Estimates for ideal, clean interfaces

formula & functional & remark & result \\
\hline
CsCl-type NdCd(100) on cubic Si(100) & ML-r2SCAN+rVV10 & this method failed a lab check: work of separation & ideal work of separation (W$_{sep}$) 3.8 J/m² \\
cubic ScSb(100) on rhombohedral RbErS$_2$(0001) & ML-r2SCAN+rVV10 & this method failed a lab check: work of separation & ideal work of separation (W$_{sep}$) 0.2 J/m² \\
tetragonal Hf$_2$Ge(101) on rhombohedral NaTlO$_2$(10-14) & ML-r2SCAN+rVV10 & this method failed a lab check: work of separation & ideal work of separation (W$_{sep}$) 3.6 J/m² \\
cubic OsSi(100) on hexagonal CaIn$_2$P$_2$(0001) & ML-r2SCAN+rVV10 & - & ideal work of separation (W$_{sep}$) 2.6 J/m² \\
P6/mmm TaB2(10-11) on Pnnm CuSe2(101) & ML-r2SCAN+rVV10 & - & ideal work of separation (W$_{sep}$) 1.6 J/m² \\
hexagonal TaB$_2$(10-11) on orthorhombic Na$_2$PtO$_2$(011) & ML-r2SCAN+rVV10 & this method failed a lab check: work of separation & ideal work of separation (W$_{sep}$) 0.7 J/m² \\
D88 Ti$_5$Si$_3$(10-10) on orthorhombic Na$_2$PtO$_2$(001) & ML-r2SCAN+rVV10 & this method failed a lab check: work of separation & ideal work of separation (W$_{sep}$) 2.3 J/m² \\
Co(0001) on an IrSi(011) substrate & ML-r2SCAN+rVV10 & this method has passed no lab check, and failed one on pairs that react & separation work 3.5 J/m² \\
cubic ScSe(100) on fcc Cu(110) & ML-r2SCAN+rVV10 & - & ideal work of separation (W$_{sep}$) 1.6 J/m² \\
rutile RuO$_2$(110) on fcc Au(110) & ML-r2SCAN+rVV10 & - & ideal work of separation (W$_{sep}$) 1.4 J/m² \\
cubic NbC(100) on orthorhombic antiperovskite Sr$_3$SiO(010) & ML-r2SCAN+rVV10 & this method failed a lab check: work of separation & ideal work of separation (W$_{sep}$) 1.1 J/m² \\
fluorite-type PtIn$_2$(111) on β-ZrMo$_2$O$_8$(20-1) & ML-r2SCAN+rVV10 & this method failed a lab check: work of separation & ideal work of separation (W$_{sep}$) 0.7 J/m² \\